Surrogate-model predictions

Formula, Space group, System, Method, Binding energy (positive if they attract) (between neutral defects) [eV]
monoclinic HfO2, P21/c, "Sc on Hf's site next to interstitial vanadium (V, which isn't a vacancy)", ML-predicted HSE06, 4.01